Approximate values from a learned model for materials that may not exist.

When H replacing O in Bi₂Se₂O [R3m] (at the chemical potential limit most favorable to the defect) is calculated with ML-r²SCAN+rVV10 with HSE06 band edges (remark: further charges may be stable), the defect formation energy at the valence band maximum (q = +1) is 0.01 eV.